These calculated values have been blurred a little, so none is exact.

The segregation energy from bulk Si0.5Ge0.5 that approximate DFT-r2SCAN assigns to Zn substituting for Ge or Si at the Si0.5Ge0.5/Si(111) heterointerface (0.65×10¹⁴ per cm²) (remark: the alloy is an ordered stand-in) is 0.1 eV.
For Mn in place of Al, Ga or In at the interface of In0.5Al0.5As on In0.5Ga0.5As(001) (1.44×10¹⁴ per cm²), we find the approximate DFT-r2SCAN segregation energy from bulk In0.5Al0.5As to be about -0.10 eV.
Note on Na_i at the GaP/Si(001) heterointerface (1.69×10¹⁴ per cm²): energy of segregation from the silicon interior to the interface with approximate DFT-HSE06 is about 0.01 eV.
Applied to Cu_i at the Si0.5Ge0.5/Si(111) heterointerface (0.65×10¹⁴ per cm²) (remark: another sort of site lies lower; the alloy is an ordered stand-in), approximate DFT-r2SCAN gives the segregation energy from bulk Si0.5Ge0.5 as -0.2 eV.
Turning to the Zn-on-Ga or Zn-on-In substitutional defect at the interface of In0.25Ga0.75N on (0001) GaN (2.85×10¹⁴ per cm²), the approximate DFT-HSE06 segregation energy from bulk In0.25Ga0.75N amounts to about 0.0 eV.
The short answer is that the approximate DFT-HSE06 segregation energy from bulk Si0.25Ge0.75 for substitutional In on Ge or Si sites at the Ge/Si0.25Ge0.75(001) interface (1.59×10¹⁴ per cm²) (remark: the alloy is an ordered stand-in) is about -0.12 eV.
With the approximate DFT-HSE06 functional, the segregation energy from bulk AlN for S substituting for N at the AlN/GaN(0001) heterointerface (2.85×10¹⁴ per cm²) works out to -0.59 eV.
Modelling substitutional Sn on Ge or Si sites at the Si0.5Ge0.5/Ge(001) interface (0.78×10¹⁴ per cm²) (remark: the alloy is an ordered stand-in) with approximate DFT-r2SCAN, one finds that the segregation energy from bulk Si0.5Ge0.5 is 0.0 eV.
